Estimates, from a fitted model

ML-estimated band gap [eV]:
CuInSe0.17S1.83 is 1.40
Ba0.9Sr0.1BiSe3 is 0.82
Ga$_{0.8}$Al$_{0.2}$Ta$_4$Se$_8$ is 0.15
In$_3$YbSe$_6$ is 1.17
TaCu$_3$Te$_2$Se$_2$ (Cmm2) is 1.75
PbSnFe$_2$V$_2$O$_{10}$ is 1.76
Zn0.89Mg0.11Te (P63mc) is 2.41
Pd$_3$Ta$_2$Na$_2$Se$_9$ is 1.26
Zn$_{0.2}$Ca$_{0.8}$O is 5.29
Pr$_2$Sn$_{1.5}$Ce$_{0.5}$O$_7$ is 3.41
Sn$_3$P$_4$ (P6$_3$/m) is 0.87
Ag$_{0.5}$GePb$_{1.75}$S$_{3.2}$Se$_{0.8}$ is 1.63
GaHg$_2$NaTe$_4$ is 0.88
Ca2P3I is 1.66
SiO$_{0.2}$S$_{1.8}$ is 4.02
Zn$_3$AlTbP$_4$ is 1.11